| formula | symmetry | system | functional | remark | result |
|---|---|---|---|---|---|
| CaZrO₃(001)–Sb(0001) interface | - | - | ML-r²SCAN+rVV10 with HSE06 band edges | - | n-type SBH 2.62 eV |
| rhombohedral Y₃O₄F | R3̄m | (0001) surface plane | ML-PBEsol | - | ionization energy 6.40 eV |
| orthorhombic calcium silver antimonide CaAgSb | Pnma | N(Sb) defect, in the growth that favours it most | ML-r²SCAN with HSE06 band edges | further charges may be stable | formation energy with the Fermi level at midgap 2.72 eV |
| zinc blende-structured SiC(110)–V(110) interface | - | - | ML-r²SCAN+rVV10 with HSE06 band edges | - | n-type SBH 0.51 eV |
| monoclinic BeAlNOF₆ | C2/m | (001) surface plane | ML-r²SCAN+rVV10 | - | E_surf 0.47 J/m^2 |
| monoclinic scandium selenide ScSe₂ | C2 | N(Se) defect | ML-HSE06 | further charges may be stable | transition level ε(-/0) measured from the VBM 0.23 eV |
| monoclinic calcium ruthenium tungsten oxide Ca₂RuWO₆ | P2₁/c | - | ML-r²SCAN | - | formation energy from the elements -2.46 eV atom⁻¹ |
| triclinic K₂SnFrNb₅Cl₁₈ | P1 | - | ML-HSE06 | - | formation energy from the elements -1.58 eV atom⁻¹ |